Surrogate-model predictions

HfO2 (space group Pca21), 1NN complex of interstitial F with substitutional N on the O site
functional: estimated HSE06
pair binding energy at total charge -2: -0.03 eV